# Surrogate-model predictions for real and hypothetical materials (not simulated directly)

Within ML-HSE06+SOC, an In0.5Ga0.5As0.9375Sb0.0625/AlSb heterostructure, coherently strained to (001)-oriented InP (remark: this method failed a lab check) is found to have a valence-band offset (first layer minus the second layer) of -0.35 eV.
Mg5InTe6 (R3m, No. 160) was studied in ML-DFT-r2SCAN, where its bulk elastic modulus equals 36.0 GPa.
Os3Sr on top of a-ZrO2 was studied in ML-DFT-r2SCAN (remark: a learned potential made the glass; this method failed a lab check), where its gate electrode EWF equals 3.56 eV.
Ta2WMo2O14 (R-3m) was studied in ML-r2SCAN+rVV10, where its electron effective mass equals 0.78 mₑ.